Estimated by a model fitted to DFT

Crystal & Symmetry & System & Functional & Result \\
\hline
rutile GeO2 & P42/mnm & Ti on Ge's site next to interstitial O & surrogate HSE06 hybrid DFT & binding energy (positive if they attract) (between neutral defects) 0.43 eV \\
bixbyite indium sesquioxide & Ia-3 & N at an interstitial site paired with a Cu dopant on an In site & ML-predicted HSE06 hybrid DFT & binding energy (positive if they attract) (Fermi level at the conduction band's bottom) 0.9 eV \\
monoclinic zirconium oxide & - & Cl dopant on an O site paired with a C dopant on a Zr site & estimated HSE06 hybrid DFT & binding energy (positive if they attract) (C_Zr(+2) + Cl_O(+1) → C_Zr–Cl_O(+3)) 2 eV \\
CuAu-I ordered In0.5Ga0.5As & P-4m2 & W dopant on an In site paired with a Te dopant on an As site, ordered alloy & ML-HSE06 hybrid DFT & binding energy (positive if they attract) (Te_As(+1) + W_In(+1) → Te_As–W_In(+2)) -0.1 eV \\
monoclinic InGaZnO4 (IGZO) & P2/m & Mg dopant on an In site paired with an Al dopant on a Zn site, ordered alloy & ML-predicted HSE06 hybrid DFT & binding energy (positive if they attract) (between neutral defects) 2.84 eV \\
AlN (aluminum nitride) & - & interstitial N paired with an As dopant on a N site & estimated HSE06 hybrid DFT & binding energy (positive if they attract) (As_N(0) + N_i(+1) → As_N–N_i(+1)) 0.78 eV \\
cubic diamond (carbon) & - & Ni at an interstitial site paired with Cu at an interstitial site & ML-estimated HSE06 hybrid DFT & binding energy (positive if they attract) (Fermi level at mid-gap) 0.78 eV \\
HfZrO4 & Pc & C on O's site next to Fe on Hf's site, an ordered alloy & ML-predicted HSE06 hybrid DFT & binding energy (positive if they attract) (C_O(+5) + Fe_Hf(-1) → C_O–Fe_Hf(+4)) 3.23 eV \\